crystalline W3TaN4/Al2O3, with 4.5 O/nm² at the interface by ML-DFT-r2SCAN (remark: a learned potential made the glass; this method failed a lab check) => eWF 5.0 eV